Wherever a method is named below, the value is a machine-learned estimate of what it would give, not a calculation or measurement. Some random noise has been added.

Property: binding energy (neutral defects, positive means attraction); system: Bi on O's site next to interstitial H in HfZrO4 (Pc, an ordered alloy); surrogate HSE06 value: 3.1 eV.
Estimated E_bind (positive means attraction) for neutral pair from neutral constituents for a nearest-neighbor Sb_O–Cu_i pair in rutile titanium dioxide (surrogate HSE06): about 1.2 eV.
In surrogate r²SCAN, the segregation energy (energy change on moving the dopant from inside the semiconductor to its most stable interface site) associated with the Zr5Ge3 (Mn5Si3 type)/silicon(110) heterointerface hosting Li at an interstitial site (remark: an idealized interface) is -0.49 eV.
Applied to the S2Zn2V cluster in germanium, surrogate HSE06 gives the overall cluster binding energy (all species neutral, positive when more stable than the fully separated parts) as 6.3 eV.
